Properties predicted by machine learning

ML-r2SCAN with HSE06 band edges gives the H_i defect in monoclinic CsAlS3 (P2_1/c, No. 14) (remark: further charges may be stable) an acceptor ionization energy (0/-) of 1.60 eV.